Learned estimates of DFT results for materials that may not exist (not simulated directly).

ML-r²SCAN run on Sc6SnSi2Se3 (space group C2/m, no. 12) finished: modulus of rigidity (G) = 44.8 GPa
ML-HSE06 + spin-orbit coupling run on In0.75Ga0.25As0.9375P0.0625/In0.8125Al0.1875As0.75Sb0.25, (001) orientation, at the in-plane lattice constant of Al0.9375Ga0.0625Sb (remark: this method failed a lab check) finished: valence band offset E_v(first layer) − E_v(second layer) = -0.02 eV
ML-r²SCAN run on Er2WZn (space group P4/mmm, no. 123) finished: plasma energy = 4.44 eV
ML-r²SCAN run on HfNiIrAl (space group F-43m) finished: B_0 = 203 GPa
ML-r²SCAN run on NaEuPS4 (space group Ama2, no. 40) (remark: without LO-TO splitting) finished: top zone-centre optical mode = 563 cm-1
ML-r2SCAN+rVV10 run on Hf3Si4Se2 (space group I4/mmm) finished: modulus of rigidity (G) = 72 GPa
ML-r²SCAN run on Li8O(O2)3 (space group C2/c) finished: optical dielectric constant calculated with r2SCAN = 2.76
ML-RPBE run on NaSc4SnO2Te2 (space group P4/mmm, no. 123), (001) face finished: RPBE adsorption energy of C = 4.22 eV
ML-r²SCAN run on LaRu2/ZnO(000-1) Schottky contact finished: interface energy = -4.38 J m-2
ML-r²SCAN run on ZrPd2 (space group Immm, no. 71), (011) face finished: WF = 4.32 eV
ML-r²SCAN run on Gd3BO7 (space group P-1), (102) surface, from the bulk band edges finished: ionisation energy = 6.00 eV
ML-r²SCAN run on Zr2FeAs (space group P21/m, no. 11), (11-1) face finished: WF = 3.74 eV